Estimated by a model fitted to DFT

Crystal; Theory; Remark; Work of interfacial separation [J/m2]
Ta2AlC(0001) (P63/mmc)/Cu3VSe4(110) (P-43m) stack; estimated r2SCAN+rVV10; this method failed a lab check: work of separation; 2.2
ZrAl3(001) (I4/mmm)/MgSe2(100) (Pa-3) stack; estimated r2SCAN+rVV10; this method failed a lab check: work of separation; 1.8
Ti2Se(110) (Pnnm)/TaB(010) (Cmcm) stack; estimated r2SCAN+rVV10; -; 5
Pm-3m ThRh3(100) on Pnma ThSe2(100); estimated r2SCAN+rVV10; this method failed a lab check: work of separation; 2.6
BaMoO3(100) (Pm-3m)/Pb2OClF(010) (Cmme) stack; estimated r2SCAN+rVV10; this method failed a lab check: work of separation; 0.7
Pnna BiNbO4(100) on R-3c CaCO3(10-11); estimated r2SCAN+rVV10; -; 0.9
WSi2(110) (I4/mmm)/PaIr3(110) (Pm-3m) stack; estimated r2SCAN+rVV10; -; 5.1
B13C2(0001) (R-3m)/LaB6(111) (Pm-3m) stack; estimated r2SCAN+rVV10; -; 3.5
PrCd(110) (Pm-3m)/Dy2O3(110) (Ia-3) stack; estimated r2SCAN+rVV10; this method failed a lab check: work of separation; 1.8
Dy(10-10) (P63/mmc)/Li3N(10-10) (P6/mmm) stack; estimated r2SCAN+rVV10; this method failed a lab check: work of separation; 1.5
ZrRu(110) (Pm-3m)/Mo3B2(100) (P4/mbm) stack; estimated r2SCAN+rVV10; -; 4.6
CoPt(001) (P4/mmm)/Ag2BaS2(0001) (P-3m1) stack; estimated r2SCAN+rVV10; this method failed a lab check: work of separation; 1.6
Ta2Si(112) (I4/mcm)/ScPt3(111) (Pm-3m) stack; estimated r2SCAN+rVV10; -; 4.4
C2/m TaSb2(20-1) on Pbcm TlF(100); estimated r2SCAN+rVV10; this method failed a lab check: work of separation; 0.4
P21/c LaVO4(010) on Fddd BaAu2P4(001); estimated r2SCAN+rVV10; -; 0.5
P4/mmm NbIr(101) on I4/mcm Ta5Si3(110); estimated r2SCAN+rVV10; -; 4.8
Ni(111) (Fm-3m)/CoGa(110) (Pm-3m) stack; estimated r2SCAN+rVV10; -; 3.9
Ni3Si(111) (Pm-3m)/Hf3AlN(010) (Cmcm) stack; estimated r2SCAN+rVV10; -; 4.5
Pt(100) (Fm-3m)/CuSbS2(001) (Pnma) stack; estimated r2SCAN+rVV10; this method failed a lab check: work of separation; 2.3
Ni3N(11-21) (P6322)/Y2BiO2(101) (I4/mmm) stack; estimated r2SCAN+rVV10; -; 1.6
Im-3m Ta(110) on Pnma Ca2SiO4(100); estimated r2SCAN+rVV10; this method failed a lab check: work of separation; 1
TbZn(110) (Pm-3m)/V3B2(110) (P4/mbm) stack; estimated r2SCAN+rVV10; -; 3.6
PdGa(110) (P213)/AlInAs2(100) (P-4m2) [zincblende (110)] stack; estimated r2SCAN+rVV10; this method failed a lab check: work of separation; 1.6
TiIr3(110) (Pm-3m)/PbTiO3(100) (Pm-3m) stack; estimated r2SCAN+rVV10; this method failed a lab check: work of separation; 2.5